Estimated by a model fitted to DFT

With ML-predicted HSE06 hybrid DFT, we obtain for a germanium–barium defect pair (Ge_{Y}–Ba_{Y}) in cubic yttrium(III) oxide (Ia-3) (remark: shallow levels aren't counted) a charge-state transition level (1+/0) referenced to the VBM of 0.86 eV.
With estimated HSE06 hybrid DFT, we obtain for Ca on Al's site next to Ga on N's site in wurtzite AlN (P63mc) a binding energy (Fermi energy at mid-gap, energy cost of separating the pair) of 0.62 eV.
With ML-predicted HSE06 hybrid DFT, we obtain for a nitrogen–titanium defect pair (N_{i}–Ti_{Zr}) in monoclinic zirconium oxide a binding energy ((Ti_{Zr}-N_{i})^{1+} from Ti_{Zr}^{0} + N_{i}^{1+}, energy cost of separating the pair) of 0.51 eV.
With ML-estimated HSE06 hybrid DFT, we obtain for Al on B's site next to La on B's site in BN (F-43m) a binding energy ((Al_{B}-La_{B})^{1+} from Al_{B}^{0} + La_{B}^{1+}, energy cost of separating the pair) of 0.24 eV.
With estimated HSE06 hybrid DFT, we obtain for I on O's site next to interstitial F in anatase TiO2 (I41/amd) a binding energy ((I_{O}-F_{i})^{0} from I_{O}^{1+} + F_{i}^{1-}, energy cost of separating the pair) of 0.44 eV.
With surrogate HSE06 hybrid DFT, we obtain for an oxygen–nitrogen defect pair (O_{i}–N_{Si}) in zinc-blende Si0.5Ge0.5 (an ordered alloy) a binding energy ((N_{Si}-O_{i})^{0} from N_{Si}^{0} + O_{i}^{0}, energy cost of separating the pair) of 0.68 eV.
Calculations on a potassium–vacancy defect pair (K_{i}–Vac_{O}) in A-type lanthanum(III) oxide with ML-predicted HSE06 hybrid DFT yield a binding energy ((Vac_{O}-K_{i})^{1-} from Vac_{O}^{2-} + K_{i}^{1+}, energy cost of separating the pair) of 0.92 eV.
With ML-predicted HSE06 hybrid DFT, we obtain for Cd on Hf's site next to interstitial Cr in HfO2 (Pca21) a binding energy (neutral pair from neutral constituents, energy cost of separating the pair) of 6.08 eV.
Calculations on a manganese–boron defect pair (Mn_{i}–B_{Si}) in β-trisilicon tetranitride (P6_3/m) with ML-predicted HSE06 hybrid DFT yield a binding energy ((B_{Si}-Mn_{i})^{2+} from B_{Si}^{0} + Mn_{i}^{2+}, energy cost of separating the pair) of 2.43 eV.
Calculations on a calcium–carbon defect pair (Ca_{Si}–C_{Si}) in 4H-carborundum with ML-HSE06 hybrid DFT (remark: shallow levels aren't counted) yield a charge-state transition level (1+/0) referenced to the VBM of 0.44 eV.
With ML-predicted HSE06 hybrid DFT, we obtain for a nitrogen–lithium defect pair (N_{i}–Li_{i}) in zinc-blende aluminium arsenide (F-43m) a binding energy ((Li_{i}-N_{i})^{1+} from Li_{i}^{1+} + N_{i}^{0}, energy cost of separating the pair) of 0.37 eV.
Calculations on a sodium–gallium defect pair (Na_{Ga}–Ga_{O}) in beta-gallia (C2/m) with surrogate HSE06 hybrid DFT yield a binding energy ((Ga_{O}-Na_{Ga})^{1-} from Ga_{O}^{1+} + Na_{Ga}^{2-}, energy cost of separating the pair) of 1.59 eV.
Calculations on a lithium–selenium defect pair (Li_{i}–Se_{Si}) in c-elemental silicon with ML-predicted HSE06 hybrid DFT yield a binding energy (Fermi energy at the valence band edge, energy cost of separating the pair) of -0.77 eV.
With ML-estimated HSE06 hybrid DFT, we obtain for Hf on In's site next to Si on O's site in InGaZnO4 (P2/m) (an ordered alloy) a binding energy ((Hf_{In}-Si_{O})^{1+} from Hf_{In}^{1+} + Si_{O}^{0}, energy cost of separating the pair) of 0.24 eV.
With surrogate HSE06 hybrid DFT, we obtain for Zr on Ga's site next to interstitial H in wurtzite GaN (P63mc) a binding energy ((Zr_{Ga}-H_{i})^{0} from Zr_{Ga}^{1+} + H_{i}^{1-}, energy cost of separating the pair) of 1.21 eV.
Calculations on Pd_{i} diffusion in zinc-blende ZnS (charge state +2) with ML-estimated r2SCAN meta-GGA yield a migration barrier of 0.77 eV.